# Neural-network predictions for materials that may not exist

ML-r2SCAN+rVV10 run on Pcca BiGaO3(001) on I41/amd HfSiO4(110) (remark: this method failed a lab check) finished: ideal work of separation = 1.40 J/m2
ML-r2SCAN meta-GGA run on CaCu₅Ga₇ [No. 44] finished: plasma frequency ω_p = 5.37 eV
ML-HSE06 hybrid DFT run on Zr₆VBr₁₁ [No. 2] finished: estimated band-gap energy = 1.17 eV
ML-r2SCAN+rVV10 with HSE06 band edges run on AgAl₂PSe₂ [No. 119], Mg_Al (remark: further charges may be stable) finished: transition level ε(+/0) measured from the VBM = 0.04 eV
ML-r2SCAN meta-GGA run on SrAuP [No. 187] finished: heat of formation = -1.03 eV atom⁻¹
ML-HSE06 hybrid DFT run on amorphous Ta55Si45 oxynitride with 34% N (remark: a learned potential made the glass) finished: estimated E_g (with band tails) = 3.22 eV
ML-r2SCAN meta-GGA run on Rh2ZrSn [P63/mmc] finished: plasma frequency ω_p = 4.18 eV
ML-r2SCAN meta-GGA run on AgPtO₃(210) surface [No. 227] finished: WF = 6.00 eV
ML-HSE06 hybrid DFT run on amorphous Ge₁₇Pd₁₆S₆₇ (remark: a learned potential made the glass) finished: estimated band gap excluding tail states = 2.65 eV
an ML model of the study of adsorption in HSE06 (starting from r2SCAN's structures) run on La₂HPO₂(132) surface [No. 44] finished: H₂O adsorption energy (HSE06) = -0.77 eV
ML-r2SCAN+rVV10 run on Tl₂MnSiSe₄(100) surface [No. 121] finished: surface energy σ = 0.33 J/m2
ML-r2SCAN+rVV10 with HSE06 band edges run on monolayer InSe on Zn(10-10) (remark: this method failed a lab check) finished: Φ_Bn = 0.24 eV